{"formula": "BaSrTa2F14", "sg": "No. 11", "xc": "ML-hybrid DFT (HSE06)", "estimated electronic band gap [eV]": 8.08}
{"formula": "Zr2I3Br", "sg": "No. 31", "xc": "ML-GW (G0W0 from r²SCAN)", "estimated electronic band gap [eV]": 0.81}
{"formula": "Ca3NbAs3O", "sg": "No. 62", "xc": "an ML model of an optimally tuned hybrid with spin-orbit coupling", "estimated electronic band gap [eV]": 1.88}
{"formula": "Cd3BSbTe3O13", "sg": "No. 33", "xc": "ML-hybrid DFT (HSE06)", "estimated electronic band gap [eV]": 4.26}
{"formula": "HfTi2SnO7", "sg": "Cm", "xc": "ML-hybrid DFT (HSE06)", "estimated electronic band gap [eV]": 2.81}
{"formula": "Zn3Ge2S7", "sg": "P43212", "xc": "ML-GW (G0W0 from r²SCAN)", "estimated electronic band gap [eV]": 3.50}
{"formula": "Mg7Ni16SnO32", "sg": "No. 121", "xc": "ML-hybrid DFT (HSE06)", "estimated electronic band gap [eV]": 1.02}
{"formula": "HgBeAs4", "sg": "No. 22", "xc": "ML-hybrid DFT (HSE06)", "estimated electronic band gap [eV]": 0.85}